LaY0.75In0.25O3/LaAl0.25Sc0.75O3 on BiSc0.25In0.75O3(001) by an ML model of a dielectric-dependent hybrid + spin-orbit coupling (remark: this method failed a lab check) => CBO (LaAl0.25Sc0.75O3 relative to LaY0.75In0.25O3) -0.3 eV
junction between β-Al1.25In0.5Ga0.25O3 and β-Al0.5In0.25Ga1.25O3, strained to β-AlIn0.25Ga0.75O3 (−201) by an ML model of a dielectric-dependent hybrid + spin-orbit coupling (remark: this method failed a lab check) => CBO (β-Al0.5In0.25Ga1.25O3 relative to β-Al1.25In0.5Ga0.25O3) -0.3 eV
junction between La0.5Y0.5Al0.5Sc0.5O3 and KTaO3, strained to SrZr0.5Sn0.5O3 (001) by an ML model of a dielectric-dependent hybrid + spin-orbit coupling (remark: this method failed a lab check) => CBO (KTaO3 relative to La0.5Y0.5Al0.5Sc0.5O3) -2.6 eV
junction between Ba0.5Sr0.5Zr0.75Ti0.25O3 and NaSbO3, strained to KNbO3 (001) by an ML model of a dielectric-dependent hybrid + spin-orbit coupling (remark: this method failed a lab check) => CBO (NaSbO3 relative to Ba0.5Sr0.5Zr0.75Ti0.25O3) -2.2 eV
junction between Ag0.5K0.5NbO3 and LaAlO3, strained to PbSnO3 (001) by an ML model of a dielectric-dependent hybrid + spin-orbit coupling (remark: this method failed a lab check) => CBO (LaAlO3 relative to K0.5Ag0.5NbO3) 2.1 eV
junction between KTaO3 and BaTi0.5Hf0.5O3, strained to KNb0.5Sb0.5O3 (001) by an ML model of a dielectric-dependent hybrid + spin-orbit coupling (remark: this method failed a lab check) => CBO (BaHf0.5Ti0.5O3 relative to KTaO3) 0.6 eV
BiLuO3/KTaO3 on SrTiO3(001) by an ML model of a dielectric-dependent hybrid + spin-orbit coupling (remark: this method failed a lab check) => CBO (KTaO3 relative to BiLuO3) -1.0 eV
junction between KTaO3 and SrGeO3, strained to PbTiO3 (001) by an ML model of a dielectric-dependent hybrid + spin-orbit coupling (remark: this method failed a lab check) => CBO (SrGeO3 relative to KTaO3) -1.4 eV
β-Al0.5In0.25Ga1.25O3/β-Al1.25Ga0.75O3 on β-Ga2O3(−201) by an ML model of a dielectric-dependent hybrid + spin-orbit coupling (remark: this method failed a lab check) => CBO (β-Al1.25Ga0.75O3 relative to β-Al0.5In0.25Ga1.25O3) 0.7 eV
junction between LaSc0.5Al0.5O3 and AgNb0.75Ta0.25O3, strained to K0.5Na0.5NbO3 (001) by an ML model of a dielectric-dependent hybrid + spin-orbit coupling (remark: this method failed a lab check) => CBO (AgTa0.25Nb0.75O3 relative to LaAl0.5Sc0.5O3) -3.2 eV
LaLuO3/BiYO3 on LaScO3(001) by an ML model of a dielectric-dependent hybrid + spin-orbit coupling (remark: this method failed a lab check) => CBO (BiYO3 relative to LaLuO3) -2.4 eV
junction between SrSn0.5Hf0.5O3 and SrSn0.25Hf0.75O3, strained to SrHf0.75Sn0.25O3 (001) by an ML model of a dielectric-dependent hybrid + spin-orbit coupling (remark: this method failed a lab check) => CBO (SrHf0.75Sn0.25O3 relative to SrHf0.5Sn0.5O3) 0.0 eV
junction between β-In0.25Al0.75GaO3 and β-Al1.25In0.5Ga0.25O3, strained to β-Ga2O3 (010) by an ML model of a dielectric-dependent hybrid + spin-orbit coupling (remark: this method failed a lab check) => CBO (β-Al1.25In0.5Ga0.25O3 relative to β-Al0.75In0.25GaO3) -0.1 eV
junction between Ca0.5Sr0.5SnO3 and PbHfO3, strained to Ba0.5Ca0.5HfO3 (001) by an ML model of a dielectric-dependent hybrid + spin-orbit coupling (remark: this method failed a lab check) => CBO (PbHfO3 relative to Sr0.5Ca0.5SnO3) 0.5 eV
NaTaO3/LaAl0.75Y0.25O3 on LaGaO3(001) by an ML model of a dielectric-dependent hybrid + spin-orbit coupling (remark: this method failed a lab check) => CBO (LaAl0.75Y0.25O3 relative to NaTaO3) 2.1 eV
junction between CaSn0.25Hf0.75O3 and PbTiO3, strained to NdScO3 (001) by an ML model of a dielectric-dependent hybrid + spin-orbit coupling (remark: this method failed a lab check) => CBO (PbTiO3 relative to CaHf0.75Sn0.25O3) -2.7 eV